Surrogate-model predictions

estimated r²SCAN+rVV10 predicts that SrRuO₃(010) [Pnma] grown on WC(101̄0) [P6̄m2] has an interfacial work of separation of 2.86 J m⁻².
estimated r²SCAN+rVV10 gives ZrCoBi(110) [F4̄3m] grown on GeS(100) [Pnma] an interfacial work of separation of 1.18 J m⁻².
estimated r²SCAN+rVV10 gives the Sr(111)–baddeleyite-structured ZrO₂(1̄11) interface (remark: this method failed a lab check: a work of adhesion's change between two substrates) an interfacial work of separation of 1.01 J m⁻².
estimated r²SCAN+rVV10 predicts that P42/mnm Bi2MgO6(110) on Pm-3m CsPbF3(110) has an interfacial work of separation of 1.23 J m⁻².
estimated r²SCAN+rVV10 predicts that Pbam Ru5Si3(110) on Fm-3m Mg2Si(110) (remark: this method failed a lab check: work of separation) has an interfacial work of separation of 3.05 J m⁻².
estimated r²SCAN+rVV10 predicts that the Zn(0001)–Ti-terminated Ti₃SiC₂(0001) interface (remark: this method has passed no lab check, and failed one on pairs that react) has an interfacial work of separation of 3.41 J m⁻².
estimated r²SCAN+rVV10 gives Bi(0001) [R3̄m] grown on In(110) [I4/mmm] an interfacial work of separation of 0.57 J m⁻².
estimated r²SCAN+rVV10 gives MnBi(101̄0) [P6₃/mmc] grown on TlInS₂(0001) [P6₃/mmc] (remark: this method failed a lab check: work of separation) an interfacial work of separation of 0.47 J m⁻².
estimated r²SCAN+rVV10 gives MnPt(001) [P4/mmm] grown on C(111) [Fd3̄m] (remark: this method failed a lab check: work of separation) an interfacial work of separation of 4.83 J m⁻².
estimated r²SCAN+rVV10 gives Pm-3m HoTl(110) on Fm-3m Li2Te(110) (remark: this method failed a lab check: work of separation) an interfacial work of separation of 0.82 J m⁻².
estimated r²SCAN+rVV10 predicts that Pd₇Se₄(110) [P2₁2₁2] grown on WSi₂(101) [I4/mmm] has an interfacial work of separation of 2.53 J m⁻².
estimated r²SCAN+rVV10 gives ZrTe₂(0001) [P3̄m1] grown on Cd(101̄0) [P6₃/mmc] an interfacial work of separation of 0.58 J m⁻².
estimated r²SCAN+rVV10 gives SrF₂(110) [Fm3̄m] grown on AgBr(110) [Fm3̄m] an interfacial work of separation of 0.53 J m⁻².
estimated r²SCAN+rVV10 gives TiTc(110) [Pm3̄m] grown on CaSb₂O₆(101̄1) [P3̄1m] (remark: this method failed a lab check: work of separation) an interfacial work of separation of 3.12 J m⁻².
estimated r²SCAN+rVV10 gives I4/mmm La2BiO2(101) on R-3 Pd20Te7(11-20) an interfacial work of separation of 1.54 J m⁻².
estimated r²SCAN+rVV10 predicts that NaYS₂(101̄4) [R3̄m] grown on CaMg₂Sb₂(0001) [P3̄m1] has an interfacial work of separation of 0.81 J m⁻².
estimated r²SCAN+rVV10 predicts that CuS₂(110) [Pa3̄] grown on ZnSe(110) [F4̄3m] (remark: this method failed a lab check: work of separation) has an interfacial work of separation of 0.7 J m⁻².
estimated r²SCAN+rVV10 gives V₂B₃(010) [Cmcm] grown on Nb₂C(100) [Pnma] an interfacial work of separation of 4.82 J m⁻².
estimated r²SCAN+rVV10 gives P63/mmc Ru(10-11) on Im-3m Ta(100) an interfacial work of separation of 5.27 J m⁻².
estimated r²SCAN+rVV10 gives V(111) [Im3̄m] grown on Ta₃AlC₂(0001) [P6₃/mmc] an interfacial work of separation of 4.75 J m⁻².
estimated r²SCAN+rVV10 predicts that NbP(001) [I4₁md] grown on RuO₂(100) [P4₂/mnm] has an interfacial work of separation of 4.06 J m⁻².
estimated r²SCAN+rVV10 gives Nb₂AlC(0001) [P6₃/mmc] grown on Hf(0001) [P6₃/mmc] an interfacial work of separation of 4.89 J m⁻².
estimated r²SCAN+rVV10 gives Ba₃SnO(100) [Pm3̄m] grown on Pd₂Ge(101̄0) [P6̄2m] an interfacial work of separation of 1.95 J m⁻².
estimated r²SCAN+rVV10 predicts that TbMg(100) [Pm3̄m] grown on MoB(001) [I4₁/amd] has an interfacial work of separation of 3.36 J m⁻².
estimated r²SCAN+rVV10 gives MnSb(101̄0) [P6₃/mmc] grown on CuCrO₂(11̄02) [R3̄m] (remark: this method failed a lab check: work of separation) an interfacial work of separation of 0.77 J m⁻².
estimated r²SCAN+rVV10 predicts that BeTe(110) [F4̄3m] grown on CaZrO₃(010) [Pnma] has an interfacial work of separation of 1.18 J m⁻².
estimated r²SCAN+rVV10 predicts that CaS(100) [Fm3̄m] grown on Bi₂OS₂(001) [P4/nmm] has an interfacial work of separation of 0.82 J m⁻².
estimated r²SCAN+rVV10 predicts that LaPd₃(100) [Pm3̄m] grown on InGaAs₂(001) [P4̄m2] [zincblende (100)] (remark: this method failed a lab check: work of separation) has an interfacial work of separation of 2 J m⁻².
estimated r²SCAN+rVV10 gives Im-3m Na(110) on I4/mmm In(101) an interfacial work of separation of 0.92 J m⁻².
estimated r²SCAN+rVV10 predicts that Y₂C₃(110) [I4̄3d] grown on AgLaOS(001) [P4/nmm] (remark: this method failed a lab check: work of separation) has an interfacial work of separation of 2.32 J m⁻².
estimated r²SCAN+rVV10 gives P4/mmm FePt(001) on P42/mmc PtS(101) (remark: this method failed a lab check: work of separation) an interfacial work of separation of 2.77 J m⁻².
estimated r²SCAN+rVV10 gives P4/mmm TiAl(101) on P-1 Nb2Se9(010) (remark: this method failed a lab check: work of separation) an interfacial work of separation of 2.2 J m⁻².